Estimated by a model fitted to DFT

## Ta<sub>2</sub>Se(001) deposited on Ti<sub>5</sub>Se<sub>4</sub>(100)
ML-estimated r2SCAN+rVV10 results
work of separation: 0.45 J m⁻²

## PbF<sub>2</sub>(110) deposited on CdTe(110)
ML-estimated r2SCAN+rVV10 results
work of separation: 0.22 J m⁻²

## MgAu(100) deposited on V<sub>6</sub>Si<sub>5</sub>(110)
ML-estimated r2SCAN+rVV10 results
work of separation: 2.47 J m⁻²

## GaP(111)A deposited on Sb<sub>2</sub>Te<sub>3</sub>(0001)
ML-estimated r2SCAN+rVV10 results
work of separation: 0.44 J m⁻²

## ScGe<sub>2</sub>(010) deposited on NbTe<sub>2</sub>(20-1)
ML-estimated r2SCAN+rVV10 results
work of separation: 1.38 J m⁻²

## InSbS<sub>3</sub>(001) deposited on HfSe<sub>2</sub>(0001)
ML-estimated r2SCAN+rVV10 results
work of separation: 0.18 J m⁻²

## Hf(0001) deposited on Hf<sub>5</sub>Al<sub>3</sub>N(0001)
ML-estimated r2SCAN+rVV10 results
work of separation: 4.22 J m⁻²

## cubic CdSe(111)A deposited on BaMg<sub>2</sub>As<sub>2</sub>(0001)
ML-estimated r2SCAN+rVV10 results
work of separation: 0.91 J m⁻²

## HfW<sub>2</sub>(110) deposited on BiAlO<sub>3</sub>(11-20)
ML-estimated r2SCAN+rVV10 results
remark: this method failed a lab check: work of separation
work of separation: 4.38 J m⁻²

## Ni(001) deposited on SiC(11−20) (4H type)
ML-estimated r2SCAN+rVV10 results
remark: this method failed its lab check
work of separation: 3.84 J m⁻²

## Au(100) deposited on Rh<sub>2</sub>S<sub>3</sub>(001)
ML-estimated r2SCAN+rVV10 results
remark: this method failed a lab check: work of separation
work of separation: 1.79 J m⁻²

## Os(10-10) deposited on Ti<sub>5</sub>Se<sub>4</sub>(110)
ML-estimated r2SCAN+rVV10 results
work of separation: 2.51 J m⁻²

## RuB<sub>2</sub>(100) deposited on SrSn(001)
ML-estimated r2SCAN+rVV10 results
work of separation: 1.75 J m⁻²

## PrOCl(001) deposited on Li<sub>2</sub>PdO<sub>2</sub>(001)
ML-estimated r2SCAN+rVV10 results
work of separation: 0.28 J m⁻²

## BeTe(110) deposited on SiS<sub>2</sub>(010)
ML-estimated r2SCAN+rVV10 results
work of separation: 0.16 J m⁻²

## Ni<sub>2</sub>In<sub>3</sub>(10-10) deposited on RbPrSe<sub>2</sub>(0001)
ML-estimated r2SCAN+rVV10 results
remark: this method failed a lab check: work of separation
work of separation: 0.5 J m⁻²

## V<sub>3</sub>S(110) deposited on YPo(100)
ML-estimated r2SCAN+rVV10 results
work of separation: 1.31 J m⁻²

## Mg(10-10) deposited on Ru<sub>5</sub>Si<sub>3</sub>(010)
ML-estimated r2SCAN+rVV10 results
work of separation: 2.82 J m⁻²

## R-3m Bi(0001) on P3121 BaZnO2(10-10)
ML-estimated r2SCAN+rVV10 results
remark: this method failed a lab check: work of separation
work of separation: 0.47 J m⁻²

## ErAs(100) deposited on Ti<sub>5</sub>Si<sub>4</sub>(001)
ML-estimated r2SCAN+rVV10 results
work of separation: 1.89 J m⁻²

## Bi<sub>4</sub>Se<sub>3</sub>(0001) deposited on hexagonal CdS(0001)A
ML-estimated r2SCAN+rVV10 results
remark: this method failed a lab check: work of separation
work of separation: 0.38 J m⁻²

## YB<sub>4</sub>(100) deposited on LaRh(010)
ML-estimated r2SCAN+rVV10 results
work of separation: 1.69 J m⁻²

## P4/mmm Ca3BN3(110) on R-3m Sb2Te2Se(0001)
ML-estimated r2SCAN+rVV10 results
work of separation: 0.47 J m⁻²

## LaNi<sub>2</sub>(110) deposited on A15 W(100)
ML-estimated r2SCAN+rVV10 results
work of separation: 3.91 J m⁻²

## Pm-3m PrCd(110) on P-6m2 ZrTe(11-20)
ML-estimated r2SCAN+rVV10 results
work of separation: 1.59 J m⁻²

## Pm-3m TiRe(111) on Cmc21 HfGeTe4(010)
ML-estimated r2SCAN+rVV10 results
remark: this method failed a lab check: work of separation
work of separation: 2.24 J m⁻²

## Pt<sub>2</sub>Ge<sub>3</sub>(100) deposited on ZnSiO<sub>3</sub>(110)
ML-estimated r2SCAN+rVV10 results
remark: this method failed a lab check: work of separation
work of separation: 1.22 J m⁻²

## Ta(110) deposited on rutile-structured RuO<sub>2</sub>(110)
ML-estimated r2SCAN+rVV10 results
remark: this method has passed no lab check, and failed one on pairs that react
work of separation: 4.76 J m⁻²

## In(101) deposited on SrIn<sub>2</sub>P<sub>2</sub>(0001)
ML-estimated r2SCAN+rVV10 results
remark: this method failed a lab check: work of separation
work of separation: 1.43 J m⁻²

## hexagonal Co(0001) deposited on PtGe<sub>2</sub>(101)
ML-estimated r2SCAN+rVV10 results
work of separation: 2.94 J m⁻²

## TbMg(110) deposited on NdGaO<sub>3</sub>(110)
ML-estimated r2SCAN+rVV10 results
remark: this method failed a lab check: work of separation
work of separation: 2.19 J m⁻²

## TiB(210) deposited on CaCl<sub>2</sub>(110)
ML-estimated r2SCAN+rVV10 results
remark: this method failed a lab check: work of separation
work of separation: 0.71 J m⁻²